{"formula": "SrBiAs2O6", "sg": "Cc", "xc": "ML-DFT-r2SCAN", "linear pressure coefficient of E_g [meV/GPa]": -19}